crystal, symmetry, method, estimated band gap [eV]
tetragonal ordered SiTe1.25Se0.75, I-4c2, ML-r²SCAN, 1.76
trigonal CaMnRuO6, P312, ML-r2SCAN+U, 0.25
hexagonal Sc2Ta5Ni3SnHg3, P63/mcm, ML-r²SCAN, 0.00
orthorhombic Ca6Co2CuSiIr2, Amm2, ML-r²SCAN, 0.00